ML estimates for possibly hypothetical materials:

Compound; Space group; Method; Bulk resistivity at room temperature [μΩ-cm]
SmCoGa; Pnma; ML-r²SCAN; 103
Mg2PdGa3; P63/mmc; ML-r²SCAN; 16
Sc2Pt2In; #115; ML-PBEsol + SOC; 38
Zr4Mo6RuW6C17; #187; ML-r²SCAN; 39
Ca3TcAg3Ir8; #63; ML-PBEsol + SOC; 62
Nb7Si4Mo4Pt4W; Imma; ML-r²SCAN; 95
Al4CS3; #139; ML-r²SCAN; 26
MnAu; #123; ML-GGA-PBEsol; 11